Estimated by a model fitted to DFT

| crystal | method | remark | work of interfacial separation [J m-2] |
|---|---|---|---|
| P63mc AlN(11-20) on Pnma BaBr2(001) | ML-estimated r2SCAN+rVV10 | - | 0.55 |
| Fm-3m DyH2(110) on Pmmn Cu3Ge(100) | ML-estimated r2SCAN+rVV10 | - | 1.68 |
| I4/mmm Hf3Te2(001) on P-6m2 WN(0001) | ML-estimated r2SCAN+rVV10 | - | 1.36 |
| fcc platinum(111) on α-AlAsO4(01-12) | ML-estimated r2SCAN+rVV10 | this method failed a lab check: work of separation | 1.47 |
| Fm-3m TiN(100) on P4/nmm PaAs2(001) | ML-estimated r2SCAN+rVV10 | - | 0.92 |
| tetragonal zirconium monosulfide (001) on rock-salt holmium monosulfide (100) | ML-estimated r2SCAN+rVV10 | - | 0.84 |
| tetragonal SrGa4(101) on bcc chromium(110) | ML-estimated r2SCAN+rVV10 | - | 2.84 |
| rhombohedral Zr3O(10-11) on columbite calcium metaniobate (100) | ML-estimated r2SCAN+rVV10 | this method failed a lab check: work of separation | 1.94 |
| cubic potassium zinc fluoride (110) on cubic barium stannate (110) | ML-estimated r2SCAN+rVV10 | - | 2.28 |
| cubic niobium carbide (100) on orthorhombic zinc monoantimonide (010) | ML-estimated r2SCAN+rVV10 | this method failed a lab check: work of separation | 1.03 |
| monoclinic alumina(100) on orthorhombic Sr3As4(110) | ML-estimated r2SCAN+rVV10 | - | 0.53 |
| trigonal BaMg2P2(0001) on rhombohedral Bi2Te2Se(0001) | ML-estimated r2SCAN+rVV10 | - | 0.55 |
| L12 VRh3(100) on trigonal Ti3O(0001) | ML-estimated r2SCAN+rVV10 | - | 6 |
| Pm-3m PrCd(111) on P-31m PbSb2O6(11-20) | ML-estimated r2SCAN+rVV10 | this method failed a lab check: work of separation | 3.69 |
| rock-salt holmium arsenide (100) on tetragonal Nb5Te4(110) | ML-estimated r2SCAN+rVV10 | - | 0.72 |
| hexagonal boron nitride (0001) on orthorhombic calcium orthostannate (111) | ML-estimated r2SCAN+rVV10 | - | 0.54 |